Estimates for ideal, clean interfaces

Formula & Functional & Remark & Work of interfacial separation [J m-2] \\
\hline
film of cubic PtAl(110) on cubic RhSi(110) & ML-r²SCAN+rVV10 & - & 3.83 \\
Fm-3m HfN(100) on P213 CoSi(110) & ML-r²SCAN+rVV10 & - & 2.38 \\
film of tetragonal Ti2N(210) on hexagonal SrPd5(0001) & ML-r²SCAN+rVV10 & - & 4.55 \\
film of cubic YPt3(110) on antifluorite K2Te(110) & ML-r²SCAN+rVV10 & this method failed a lab check: work of separation & 1.5 \\
film of cubic BaNbO3(100) on cubic Cu3Au(100) & ML-r²SCAN+rVV10 & - & 1.82 \\
film of body-centered cubic Mo(110) on hexagonal MgTe(10-10) & ML-r²SCAN+rVV10 & this method failed a lab check: work of separation & 1.51 \\
film of NaCl-type HoS(100) on α-W(100) & ML-r²SCAN+rVV10 & - & 2.47 \\
film of sulvanite-type Cu3VSe4(110) on orthorhombic perovskite YScO3(001) & ML-r²SCAN+rVV10 & - & 0.98 \\